Estimates, from a fitted model

Columns: ML-estimated longitudinal sound velocity [km/s]; ML-estimated formation enthalpy [eV per atom]; ML-estimated Young's modulus [GPa]; ML-estimated volume per atom [Å^3]; ML-estimated incompressibility [gigapascals]
Cs5AuTe12: 2.4, -0.61, 24, 41.5, 17.5